# Surrogate-model predictions for known or invented materials (not calculations)

Calculations on the (001) surface plane of NdCo2Zn in C2/m with ML-RPBE yield an E_ad of H using RPBE of -0.47 eV.

Calculations on the (001) surface plane of KTmW2O8 in C2/c with an ML model of the study of adsorption in HSE06+D4 (starting from r²SCAN's structures) yield a ΔE_ads(OH) at the HSE06-D4 level of 2.05 eV.

With ML-RPBE, we obtain for the (110) surface plane of ScMg4Al in F-43m a DFT-RPBE OH adsorption energy of -1.84 eV.

With an ML model of the study of adsorption in HSE06+D4 (starting from r²SCAN's structures), we obtain for the (10-1) surface plane of Sn4ZrN4 in P-1 an E_ads(O) from HSE06+D4 of 0.49 eV.

With an ML model of the study of adsorption in HSE06 (starting from r²SCAN+rVV10's structures), we obtain for the (100) surface plane of MnTm2Se4 in Pnma a CO adsorption energy (HSE06) of -0.45 eV.

With ML-RPBE, we obtain for the (101) surface plane of Ni2Pt in Immm an E_ad of H using RPBE of -0.33 eV.

Calculations on the (110) surface plane of Al25Ga5Ir6Pd14 in F222 with ML-RPBE yield a DFT-RPBE OH adsorption energy of -0.94 eV.

Calculations on the (001) surface plane of Fe4Ag in Fmmm with an ML model of the study of adsorption in HSE06+D4 (starting from r²SCAN's structures) yield an E_ads(O) from HSE06+D4 of -0.37 eV.

Calculations on the (01-12) surface plane of Cu3Cr3Te8 in R-3m with ML-RPBE yield an E_ad of N using RPBE of 1.40 eV.

Calculations on the (310) surface plane of Pd4Pt2Sn in C2/m with an ML model of the study of adsorption in HSE06 (starting from r²SCAN's structures) yield an adsorption energy E_ads of S at the HSE06 level of -1.60 eV.

Calculations on the (100) surface plane of FeNi2B2S6 in P2_1 with ML-RPBE yield an E_ad of O using RPBE of 1.41 eV.

Calculations on the (001) surface plane of Ti6Ga2S in P4/mmm with an ML model of the study of adsorption in HSE06 (starting from r²SCAN's structures) yield an adsorption energy E_ads of H at the HSE06 level of -1.03 eV.

With ML-DFT (r2SCAN), we obtain for the (110) surface plane of AcTh3Ru4 in Pm an OH adsorption energy (r2SCAN) of -2.01 eV.

With ML-RPBE, we obtain for the (110) surface plane of Ca2Au6Si in Fm-3m an E_ad of S using RPBE of -1.08 eV.

Calculations on the (010) surface plane of AgIn2Te3 in Immm with an ML model of the study of adsorption in HSE06 (starting from r²SCAN+rVV10's structures) yield a CO adsorption energy (HSE06) of -0.04 eV.

With an ML model of the study of adsorption in HSE06+D4 (starting from r²SCAN's structures), we obtain for the (101) surface plane of Ru5Fe2Al in I4/mmm a ΔE_ads(OH) at the HSE06-D4 level of -0.87 eV.